Estimated by a model fitted to DFT

When Pnma SrCaSi(001) on R-3m NaYS2(10-14) is calculated with ML-r²SCAN+rVV10, the work of separation W_sep is 0.91 J/m².
We ran ML-r²SCAN+rVV10 on Pb(100) with a Pt₂Si(101) overlayer and found that its work of separation W_sep is 1.86 J/m².
When TiB₂(0001) with a Ga(001) overlayer is calculated with ML-r²SCAN+rVV10, the work of separation W_sep is 3.94 J/m².
When SrF₂(110) with a Co₂B(101) overlayer is calculated with ML-r²SCAN+rVV10 (remark: this method failed a lab check: work of separation), the work of separation W_sep is 0.79 J/m².
When SrCaGe(001) with a Pt(111) overlayer is calculated with ML-r²SCAN+rVV10 (remark: this method failed a lab check: work of separation), the work of separation W_sep is 2.9 J/m².
We ran ML-r²SCAN+rVV10 on Fm-3m Ni(100) on F-43m ScPtSb(110) (remark: this method failed a lab check: work of separation) and found that its work of separation W_sep is 3.03 J/m².
When ZnTe(111)B with a MgTiO₃(0001) overlayer is calculated with ML-r²SCAN+rVV10, the work of separation W_sep is 0.89 J/m².
We ran ML-r²SCAN+rVV10 on C2/m BiSe2(100) on F-43m AlP(100) and found that its work of separation W_sep is 1.17 J/m².
When P213 RhSi(110) on Pnnm PtO2(010) is calculated with ML-r²SCAN+rVV10 (remark: this method failed a lab check: work of separation), the work of separation W_sep is 3.45 J/m².
When Ca₂Nb₂O₇(110) with a RbTmO₂(10-14) overlayer is calculated with ML-r²SCAN+rVV10, the work of separation W_sep is 0.97 J/m².
When NbFeSb(110) with a MgAg(110) overlayer is calculated with ML-r²SCAN+rVV10 (remark: this method failed a lab check: work of separation), the work of separation W_sep is 2.27 J/m².
We ran ML-r²SCAN+rVV10 on F-43m GaAs(100) on P42/nmc HfO2(001) and found that its work of separation W_sep is 0.54 J/m².
We ran ML-r²SCAN+rVV10 on ScAl₃N₄(010) [wurtzite (11-20)] with a Re(10-11) overlayer (remark: this method failed a lab check: work of separation) and found that its work of separation W_sep is 2.93 J/m².
We ran ML-r²SCAN+rVV10 on R-3m Sb(0001) on I4/mmm Sr4P2O(101) (remark: this method failed a lab check: work of separation) and found that its work of separation W_sep is 0.55 J/m².
When Ibam SiSe2(110) on I-42d ZnSnAs2(100) is calculated with ML-r²SCAN+rVV10, the work of separation W_sep is 0.24 J/m².
We ran ML-r²SCAN+rVV10 on Tm(0001) with a Co₂Al₉(101) overlayer and found that its work of separation W_sep is 3.18 J/m².
When Ni(001) in contact with Al-ended 211 MAX-structured Nb₂AlC(0001) is calculated with ML-r²SCAN+rVV10 (remark: this method has passed no lab check, and failed one on pairs that react), the work of separation W_sep is 4.67 J/m².
When CaF₂(111) with a Mo₂N(100) overlayer is calculated with ML-r²SCAN+rVV10 (remark: this method failed a lab check: work of separation), the work of separation W_sep is 0.52 J/m².
We ran ML-r²SCAN+rVV10 on TmTl(100) with an Y₂C₃(100) overlayer and found that its work of separation W_sep is 2.65 J/m².
When Al(111) on Al2SiO5(001) (andalusite structure) is calculated with ML-r²SCAN+rVV10 (remark: this method failed a lab check: a work of adhesion's change between two substrates), the work of separation W_sep is 0.83 J/m².
We ran ML-r²SCAN+rVV10 on Ti₈C₅(01-12) with a TiRe(100) overlayer and found that its work of separation W_sep is 6.41 J/m².
When Zr₃Al₃C₅(0001) with an YPd₃(111) overlayer is calculated with ML-r²SCAN+rVV10, the work of separation W_sep is 3.17 J/m².
When ThOS(001) with a ZrS(001) overlayer is calculated with ML-r²SCAN+rVV10 (remark: this method failed a lab check: work of separation), the work of separation W_sep is 0.49 J/m².
We ran ML-r²SCAN+rVV10 on Sn(101) with a Pd₃Sn(111) overlayer and found that its work of separation W_sep is 2.14 J/m².
We ran ML-r²SCAN+rVV10 on ZnTiO₃(10-14) with an InP(110) overlayer and found that its work of separation W_sep is 0.81 J/m².
We ran ML-r²SCAN+rVV10 on Im-3m V(100) on Fm-3m Pd(111) and found that its work of separation W_sep is 4.91 J/m².
When Sr₃SiO(010) with a TbN(100) overlayer is calculated with ML-r²SCAN+rVV10, the work of separation W_sep is 0.97 J/m².
When Pm-3m CuAu3(100) on P42/mnm CoGa3(100) is calculated with ML-r²SCAN+rVV10, the work of separation W_sep is 2.8 J/m².
When ZrGe(110) with a Ta₂GaC(0001) overlayer is calculated with ML-r²SCAN+rVV10, the work of separation W_sep is 3.56 J/m².
We ran ML-r²SCAN+rVV10 on K₂PdCl₆(111) with a Co₂FeAl(111) overlayer (remark: this method failed a lab check: work of separation) and found that its work of separation W_sep is 1.69 J/m².
When AlInN₂(110) [wurtzite (10-10)] with a CdBr₂(0001) [4H polytype] overlayer is calculated with ML-r²SCAN+rVV10, the work of separation W_sep is 0.37 J/m².
We ran ML-r²SCAN+rVV10 on PtSe₂(0001) with a CoSn(10-10) overlayer and found that its work of separation W_sep is 1.33 J/m².